Surrogate-model predictions (not first-principles results):

Calculations on Ca3Y2Ag3InF18 (#143) with ML-PBE0 yield an E_f of -3.30 eV atom⁻¹.